These calculated values have been blurred a little, so none is exact.

Question: For Ru migration by the interstitial mechanism in BN (P63/mmc, hexagonal, charge +2), what is the 2D migration barrier in the (0 0 1) plane in approximate r²SCAN? Answer: 2.33 eV.
With exchange and correlation described by approximate r²SCAN, the three-dimensional migration energy for O migration by the interstitial mechanism in BN (F-43m, zinc-blende, charge 0) is about 2.2 eV.
[approximate HSE06] The three-dimensional migration energy for vacancy-assisted diffusion of substitutional As on Si sites in 3C-carborundum (charge state +1) (remark: In r2SCAN the search met a form with two or more host atoms on other elements' sites, 2.7 eV under the path's top; The program warned of excitonic_instability at the lowest form or on the highest hop, so an electronic state may not be the lowest; At the highest saddle the closed shell isn't the lowest electronic state; If the spin changes on the way, to 2 unpaired electrons, the barrier in r2SCAN could be as low as 5.59 eV; If the spin changes on the way, to 2 unpaired electrons, the barrier in HSE06 could be as low as 6.25 eV) is 7.4 eV.
We report the approximate HSE06 three-dimensional migration energy for vacancy-assisted diffusion of substitutional Be on Ga sites in zinc-blende gallium monoarsenide (charge state -4) (remark: The guest and the vacancy have formal charges of one sign, so they may repel, and be kept together only by the definition) as about 2.2 eV.
Density functional theory with approximate HSE06 puts the migration barrier E_m in the [0 0 1] direction for In migration by the vacancy mechanism in ZrO2 (P21/c, monoclinic, on Zr's site, paired with a vacancy of Zr, charge -5) (remark: The guest and the vacancy have formal charges of one sign, so they may repel, and be kept together only by the definition) at about 2.25 eV.
Method: approximate HSE06; property: 2D migration barrier in the (0 0 1) plane; structure: migration of the In interstitial in rhombohedral yttrium oxide fluoride (charge state +1); value: 1.7 eV.
Using approximate HSE06, we find that the three-dimensional migration energy for vacancy-assisted diffusion of substitutional C on O sites in α-quartz germanium(IV) oxide (charge state 0, unpaired electrons: 2) is about 2.6 eV.
With exchange and correlation described by approximate r²SCAN, the 2D migration barrier in the (0 0 1) plane for vacancy-assisted diffusion of substitutional Be on Al sites in wurtzite aluminium nitride (charge state -4) (remark: The guest and the vacancy have formal charges of one sign, so they may repel, and be kept together only by the definition) is about 2.23 eV.
Approximate r²SCAN predicts the three-dimensional migration energy for migration of the H interstitial in diamond-cubic elemental silicon (charge state +1) to be about 0.60 eV.
